Crystal, Space group, Case, Theory, Remark, Result
Nd3Zr2Ta15O46, "P6_3/mcm, No. 193", -, ML-HSEsol, 4f levels left out, estimated E_g 4.83 eV
GaVO4 (gallium vanadate), "P3_121, No. 152", at T = 300 K, ML-r2SCAN, -, phonon thermal conductivity of the isotopically pure crystal 2.02 W m⁻¹ K⁻¹
SrSiSn4Au2Se13, "C2/c, No. 15", -, ML-HSE06, -, estimated E_g 1.17 eV
Ba7Fe3O2(001) surface, "I4/mmm, No. 139", -, ML-r2SCAN, -, work function φ 2.34 eV
Ir(001)/NaCl(001) (rock salt type) interface, -, -, ML-r2SCAN+rVV10 with HSE06 band edges, -, n-type Schottky barrier height 3.17 eV
Mg2Zr3Ge(001) surface, "P4mm, No. 99", -, an ML model of the study of adsorption in HSE06+D4 (starting from r2SCAN's structures), -, HSE06-D4 E_ad of H -0.41 eV
Na2ZnBr4, "Pnma, No. 62", -, ML-r2SCAN, -, formation energy from the elements -1.47 eV per atom
fcc platinum, -, dilute-limit Ag incorporation, ML-r2SCAN, -, solution enthalpy referenced to the pure solute element 0.06 eV
Fr2TlCrCl6, "Fm-3m, No. 225", -, ML-HSE06, -, estimated E_g 3.36 eV
Zn6ZrO8, Fm-3m, -, ML-r2SCAN, -, CBM effective mass 0.28 m_0
Mn6CoFe(201) surface, "Cmmm, No. 65", -, ML-r2SCAN, -, surface energy γ 2.04 J m⁻²
KWN3, C2/m, -, ML-r2SCAN, -, CBM effective mass 2.30 m_0
amorphous B61La22Ca17 oxynitride with 47% N, -, -, ML-r2SCAN+rVV10, a learned potential made the glass, formation energy -2.16 eV per atom
Sr3CaNi, "Cm, No. 8", -, ML-r2SCAN, -, modulus of rigidity 8.4 GPa
Y2Mn3Te3O18, "P321, No. 150", -, ML-DD-r2SCANH with spin-orbit coupling, -, estimated E_g 4.82 eV
Sr2AlNbO6 (strontium aluminum niobate), "Fm-3m, No. 225", "interstitial Sr diffusion, ion charge: 2, path: the easiest", ML-HSE06 on a learned potential's paths, -, migration energy barrier 1.33 eV
a-YO0.91N0.39/GaN, -, -, ML-r2SCAN with hybrid band edges, a learned potential made the glass; this method failed a lab check, conduction-band offset (insulator minus the semiconductor) 0.75 eV
Mg2BeSi3N6, "P4_2/m, No. 84", -, ML-r2SCAN+rVV10, -, compression modulus 174 GPa
BaMoO3(110)/La2O2Se(0001) junction, -, -, ML-r2SCAN+rVV10, this method failed a lab check, separation work 1.41 J m⁻²
CaZnTeS(10-13) surface, "P3m1, No. 156", from the bulk band edges, ML-r2SCAN, -, ionization potential (IP) 5.04 eV
ThP(100)/trigonal SiO2(10-10) junction, -, -, ML-r2SCAN+rVV10, this method failed a lab check, separation work 2.38 J m⁻²
AgZrTaO5, "C2/c, No. 15", -, ML-r2SCAN, -, modulus of rigidity 37.5 GPa
Hf2RhMnAs2, "Pm, No. 6", Hf vacancy defect, ML-r2SCAN with HSE06 band edges, further charges may be stable, (+/0) donor level above the valence band 0.30 eV
Y3Cu2Fe7(10-17) surface, "R-3m, No. 166", -, ML-r2SCAN, -, surface energy γ 1.69 J m⁻²